Rough figures, taken from calculations and perturbed at random

At the approximate HSE06 level, a S–O defect pair (S_C–O_i) in 4H-silicon carbide shows a binding energy (positive if they attract) (between neutral defects) of 2.26 eV.
According to approximate HSE06, an In–Lu defect pair (In_Hf–Lu_Hf) in m-hafnium oxide (remark: the host may rearrange around In_Hf–Lu_Hf(0)) has a binding energy (positive if they attract) (between neutral defects) of 1.12 eV.
At the approximate HSE06 level, C on O's site next to W on Hf's site in HfZrO4 (space group Pc) (an ordered alloy) (remark: some electrons of C_O–W_Hf(-5) may be the host's own; some electrons of W_Hf(-6) may be the host's own; W_Hf(-6) may not be converged; the host may rearrange around W_Hf(-6)) shows a binding energy (positive if they attract) (Fermi level at the conduction band's bottom) of -0.5 eV.
According to approximate HSE06, O on As's site next to Si on Ga's site in zinc-blende GaAs (space group F-43m) (remark: the host may rearrange around O_As(-1)) has a binding energy (positive if they attract) (O_As(-1) + Si_Ga(+1) → O_As–Si_Ga(0)) of 0.47 eV.